Q: What does ML-r2SCAN meta-GGA give for monoclinic La$_{2}$AlN$_{3}$ (100) (No. 15)?
A: The IP is 2.73 eV.